Compound, Symmetry, Theory, Result
ordered Cs₀.₇₅Rb₀.₂₅Cl, No. 65, ML-r2SCAN+SOC, magnitude of the conduction-band spin splitting 0.0 meV
Mo₉Te₈, No. 1, ML-DFT-r2SCAN, Young's modulus 46.9 GPa
Rb₁₆Ge₇PtF₄₈, No. 148, ML-DFT-r2SCAN, n-type DOS effective mass 17.7 m0
ordered PdSn₀.₅Ge₀.₅, No. 69, ML-DFT-r2SCAN, Im ε_inter at ħω = 0.5 eV 69